Estimates, from a fitted model

# ML-estimated IP [eV]
P6_1 In2Se2.1Te0.9: 6.00
Hf2O3: 4.63
C18BBr10F5: 6.35
CsMg4As3: 3.33
GeTe1.2Se0.8: 5.69
tellurium diiodide (TeI2): 5.75
As0.14P0.86: 5.19
Cu1.9Na0.1SnS3: 5.48
Ho3Zn6Sb7: 4.69